Surrogate-model predictions

## C2/m TaTe2(20-1) on Pnma Pd3B(010)
ML-predicted r2SCAN+rVV10 results
separation work: 1.41 J/m2

## MoN(11-20) on PdCoO2(0001)
ML-predicted r2SCAN+rVV10 results
separation work: 4.42 J/m2

## MnO2(110) on GaSb(110)
ML-predicted r2SCAN+rVV10 results
separation work: 1.54 J/m2

## Co2MnSi(111) on CoSi2(110)
ML-predicted r2SCAN+rVV10 results
separation work: 4.47 J/m2

## Mg3P2(110) on NbFeSb(110)
ML-predicted r2SCAN+rVV10 results
separation work: 2.21 J/m2

## Ta2B(101) on CsPbF3(100)
ML-predicted r2SCAN+rVV10 results
remark: this method failed a lab check: work of separation
separation work: 1.99 J/m2

## Li(110) coating on rutile-structured OsO2(110)
ML-predicted r2SCAN+rVV10 results
remark: this method has passed no lab check, and failed one on pairs that react
ideal work of separation (W_sep): 2.75 J/m2

## GdTaO4(001) on WO3(001)
ML-predicted r2SCAN+rVV10 results
separation work: 0.84 J/m2